compound & symmetry & system & theory & result \\
\hline
V$_{6}$In$_{4}$Ge$_{3}$B$_{4}$Sb$_{3}$Pt$_{4}$ & Pmmm & (130) face & an ML model of the study of adsorption in HSE06+D4 (starting from r²SCAN+rVV10's structures) & O* adsorption energy ΔE$_{ads}$ (hybrid DFT, HSE06+D4) -1.1 eV \\
Nb$_{2}$MoRh & P4/mmm & (112) face & an ML model of the study of adsorption in HSE06+D4 (starting from r²SCAN's structures) & S* adsorption energy ΔE$_{ads}$ (hybrid DFT, HSE06+D4) -3.5 eV \\
NdCo2Ge2 & I4/mmm & (112) surface & an ML model of the study of adsorption in HSE06+D4 (starting from r²SCAN's structures) & H* adsorption energy ΔE$_{ads}$ (hybrid DFT, HSE06+D4) -0.6 eV \\
AgAlCo$_{14}$ & Cmmm & (150) face & an ML model of the study of adsorption in HSE06+D4 (starting from r²SCAN's structures) & H* adsorption energy ΔE$_{ads}$ (hybrid DFT, HSE06+D4) -0.7 eV \\
La$_{5}$S$_{4}$ & R$\bar{3}$m & (10$\bar{1}$10) face & an ML model of the study of adsorption in HSE06+D4 (starting from r²SCAN's structures) & HSE06-D4 adsorption energy of OH -2.3 eV \\
Ca$_{4}$PuS$_{5}$ & I4/mmm & (001) face & ML-DFT (r2SCAN) & S adsorption energy (r2SCAN) -0.4 eV \\
BaTbNaTe$_{3}$ & Cmcm & (130) face & ML-RPBE & H adsorption energy (RPBE) 1.4 eV \\
La$_{2}$Ni$_{2}$Si & Immm & (105) face & an ML model of the study of adsorption in HSE06+D4 (starting from r²SCAN's structures) & F* adsorption energy ΔE$_{ads}$ (hybrid DFT, HSE06+D4) -2.7 eV \\
Hf$_{2}$TaC$_{2}$P & P6$_{3}$mc & (20$\bar{2}$1) face & ML-RPBE & N adsorption energy (RPBE) -1.2 eV \\
Li2NdRhTi2O8 & P212121 & (010) surface & ML-RPBE & N adsorption energy (RPBE) 1.5 eV \\
Ca$_{3}$NiO$_{4}$ & I4/mmm & (101) face & ML-RPBE & C adsorption energy (RPBE) 4.1 eV \\
FePt & Cmcm & (010) face & ML-RPBE & H adsorption energy (RPBE) -0.2 eV \\
Hf4ZnIn10Al & P4mm & (103) surface & ML-DFT (r2SCAN) & H adsorption energy (r2SCAN) -0.5 eV \\
Ir3Pd13P16 & P2/m & (100) surface & ML-DFT (r2SCAN) & H adsorption energy (r2SCAN) -0.5 eV \\
Y$_{2}$Se$_{3}$ & Fddd & (010) face & an ML model of the study of adsorption in HSE06 (starting from r²SCAN's structures) & HSE06 adsorption energy of S 0.0 eV \\
CaYPd6 & P-6m2 & (10-11) surface & ML-RPBE & H adsorption energy (RPBE) -0.6 eV \\
NiCu2Sn4 & C2/m & (20-1) surface & ML-RPBE & O adsorption energy (RPBE) 0.9 eV \\
LaOs2PC & Cmcm & (010) surface & ML-RPBE & N adsorption energy (RPBE) -0.5 eV \\
BaMg$_{3}$In$_{3}$ & Pmmn & (100) face & an ML model of the study of adsorption in HSE06 (starting from r²SCAN's structures) & HSE06 adsorption energy of O -1.7 eV \\
Ni$_{2}$Cr$_{2}$Ge$_{2}$O$_{9}$ & P$\bar{3}$c1 & (0001) face & ML-DFT (r2SCAN) & F adsorption energy (r2SCAN) -0.2 eV \\
MgCo & P4/nmm & (001) face & ML-RPBE & E$_{ads}$ of OH (RPBE) -1.3 eV \\
La$_{4}$Lu$_{2}$SiTc$_{9}$Sb$_{2}$ & Cm & (201) face & ML-RPBE & O adsorption energy (RPBE) -1.8 eV \\
LaSi$_{5}$GeN$_{4}$ & C2/m & (20$\bar{1}$) face & ML-DFT (r2SCAN) & H adsorption energy (r2SCAN) -0.8 eV \\
RhGe & Pbca & (100) face & an ML model of the study of adsorption in HSE06 (starting from r²SCAN's structures) & adsorption energy E$_{ads}$ of CO calculated with the HSE06 hybrid functional -1.4 eV \\